Rough figures, taken from calculations and perturbed at random.

What does approximate HSE06 give for the energy of an interstitial in In0.5Al0.5As away from the interface, relative to the main interface site of Cl as an interstitial at the interface of In0.5Al0.5As on InP(001) (1.43×10¹⁴ per cm²) (remark: a nearly equal site gives another shift)? about -0.10 eV.
Property: conduction band step from the first layer to the second layer; system: a HgxCd1−xSe (x = 0.5)/AlxGa1−xSb (x = 0.375) heterostructure, (110) orientation, at the in-plane lattice constant of GaSb (remark: this method failed a lab check: barrier for electrons); approximate HSE06 + spin-orbit coupling value: about 1.14 eV.
The value we adopt for the approximate r2SCAN (VASP, relaxed) change in n-type Schottky barrier height of the P dopant occupying Si site 1 in layer 3 of an amorphous Ti0.50(Si,Ge)0.50 contact to Si0.5Ge0.5 (3 Ge and 1 Si nearest neighbors, sample 7) is -0.98 eV.
For the pair binding energy (positive if bound) for neutral defects for a defect pair of an O self-interstitial and a H interstitial in m-zirconium(IV) oxide, the approximate HSE06 value is about 2.62 eV.
